A fitted model's guesses for real and hypothetical materials

Sr2BiInO6 (P21/c)
functional: ML-r²SCAN
Debye temperature: 419 K

LaNbPd<sub>6</sub> intermetallic (#123)
functional: ML-r²SCAN
Debye temperature: 307 K